Estimates for ideal, clean interfaces

formula  theory  remark  work of separation [J/m²]
Pm-3m ScPd3(100) on P63/mmc PtSb(10-10)  estimated r²SCAN+rVV10  -  2.4
tetragonal Mo5Si3(100)/tetragonal LiOH(001) junction  estimated r²SCAN+rVV10  this method failed a lab check: work of separation  0.81
Fd-3m YRh2(111) on P4/nmm TmOI(001)  estimated r²SCAN+rVV10  this method failed a lab check: work of separation  1.05
P42/mnm CoGa3(001) on P63/mmc C(0001)  estimated r²SCAN+rVV10  -  0.35
rutile-type RuO2(110)/cubic ScPdSb(100) junction  estimated r²SCAN+rVV10  this method failed a lab check: work of separation  2.71
trigonal V6C5(0001)/trigonal HfSe2(0001) junction  estimated r²SCAN+rVV10  this method failed a lab check: work of separation  0.32
orthorhombic AgCuS(110)/tetragonal Sr2TiO4(001) junction  estimated r²SCAN+rVV10  -  0.89
tetragonal Hf5Te4(110)/rhombohedral Y2C(10-14) junction  estimated r²SCAN+rVV10  -  2.08
MAX-phase V2GaC(10-10)/cubic SrMg(110) junction  estimated r²SCAN+rVV10  -  1.45
face-centered cubic Pd(110)/cubic NaBr(100) junction  estimated r²SCAN+rVV10  this method failed a lab check: work of separation  0.72
CaF2-type NiSi2(111)/rhombohedral Sb(01-15) junction  estimated r²SCAN+rVV10  -  0.77
SiO2(111) (α-cristobalite type)–Os(0001) interface  estimated r²SCAN+rVV10  this method failed a lab check: a work of adhesion's change between two substrates  0.94
orthorhombic IrGe(011)/monoclinic Pd7Se2(001) junction  estimated r²SCAN+rVV10  -  2.52
Fm-3m Rh(110) on C2/m CoGe(100)  estimated r²SCAN+rVV10  -  4.73
P63/mmc Co(10-11) on I41md NbAs(001)  estimated r²SCAN+rVV10  -  4.45
Pm-3m HoTl(110) on P63/mmc La(0001)  estimated r²SCAN+rVV10  -  1.96